Machine-learning estimates, not calculations

We ran ML-HSE06 on Cu at an interstitial site and F at an interstitial site on neighbouring sites in monoclinic HfO2 [P21/c] (remark: shallow levels aren't counted) and found that its location of ε(0/-2) above the valence band edge is 5.06 eV.

When the nearest-neighbour configuration of an extra F atom between lattice sites and the Cu interstitial in 4H-SiC is calculated with estimated HSE06 (remark: shallow levels aren't counted), the transition level above valence band (0/-2) is 3.13 eV.

When a complex of calcium replacing a zirconium atom and a lithium atom at an interstitial site in monoclinic ZrO2 is calculated with surrogate HSE06 (remark: shallow levels aren't counted), the thermodynamic +1/-1 level above the valence band is 1.08 eV.

We ran surrogate HSE06 on Ga on Al's site next to Nb on Al's site in α-Al2O3 [R-3c] (remark: shallow levels aren't counted) and found that its transition level above valence band (+1/0) is 5 eV.